Nb4SnS8 is associated with an ML-estimated phononic thermal conductivity of 5.3 W m⁻¹ K⁻¹.

The ML-estimated thermal conductivity associated with K2HgSe2 (Pbam, No. 55) is 0.66 W m⁻¹ K⁻¹.

TiSiSn2's ML-estimated formation enthalpy is -0.34 eV/at..

entry: K10Cs2Sm3ErCl24 | ML-estimated formation enthalpy | -2.5 eV per atom

The ML-estimated E_g of Pb2SnTa0.5As0.5O6.5 is generally given as 3.32 electronvolts.

Correction: the ML-estimated point of fusion of Cs5HfSr3Br9Cl6 is 1039 kelvin.

The ML-estimated direct gap of Nb3GeSbTe7 (room temperature) is 1.62 eV.

Working with Si3As3Rh? Remember its ML-estimated band gap is 1.32 eV.

pretty sure the ML-estimated atomic volume of Cs3Bi7S12 is 30 Å³

Near room temperature, the ML-estimated lattice parameter a of NdPNiO (P4/nmm, No. 129) is 4.101 ångströms.

Ca4CoSbO8 (Cmmm, No. 65) has an ML-estimated band gap of approximately 1.43 electron volts.

The room-temperature ML-estimated melting temperature of Y15BiO24 is 2500 K.